Surrogate-model predictions

estimated r²SCAN+rVV10 gives P4/mmm FePd(101) on F-43m VFeSb(110) (remark: this method failed a lab check: work of separation) a separation work of 3 J/m^2.
estimated r²SCAN+rVV10 gives P63mc ZnO(11-20) on Pnma SrCaSn(001) a separation work of 1.5 J/m^2.
estimated r²SCAN+rVV10 gives hexagonal LaGa2(0001) deposited on α-SnWO4(010) (remark: this method failed a lab check: work of separation) a separation work of 2.1 J/m^2.
estimated r²SCAN+rVV10 predicts that hexagonal LaZn5(0001) deposited on body-centered tetragonal In(110) has a separation work of 1.8 J/m^2.
estimated r²SCAN+rVV10 gives orthorhombic NbB(001) deposited on hexagonal Cd(10-10) a separation work of 2.3 J/m^2.
estimated r²SCAN+rVV10 gives 1T-PtTe2(0001) deposited on hexagonal K3Sb(0001) (remark: this method failed a lab check: work of separation) a separation work of 0.5 J/m^2.
estimated r²SCAN+rVV10 predicts that bcc W(111) deposited on orthorhombic Na2PtO2(001) (remark: this method failed a lab check: work of separation) has a separation work of 1.2 J/m^2.
estimated r²SCAN+rVV10 predicts that cubic LaRu2(111) deposited on body-centered tetragonal In(001) has a separation work of 2.3 J/m^2.